Machine-learning estimates, not calculations

zinc-blende SeZn in F-43m, no. 216, Hf diffusing interstitially, +1 charge state; estimated HSE06; migration barrier 1.5 eV
ZnTe in F-43m, Hf migration by the interstitial mechanism, zinc-blende, charge +4; ML-HSE06; migration barrier 1.77 eV
β-N₄Si₃ in P6₃/m, no. 176, Sb diffusing interstitially, +1 charge state; ML-estimated r2SCAN; migration barrier 0.1 eV
fluorite-type CaF₂ in Fm-3m, no. 225, Ta diffusing interstitially, +2 charge state; ML-predicted HSE06; migration barrier 2.22 eV
Sc2O3 in Ia-3, S migration by the vacancy mechanism, bixbyite, on O's site, paired with a vacancy of O, charge 0; ML-estimated HSE06; migration barrier 3.16 eV
C54 Si₂Ti in Fddd, no. 70, migration of the N_Ti–V_Ti pair; ML-r2SCAN; migration barrier 3.92 eV
ordered ferroelectric Hf₀.₅Zr₀.₅O₂ in Pc, no. 7, Au diffusing interstitially, +1 charge state; surrogate r2SCAN; migration barrier 1.23 eV
ZrO2 in P21/c, W migration by the interstitial mechanism, monoclinic, charge +3; ML-predicted r2SCAN; migration barrier 2.68 eV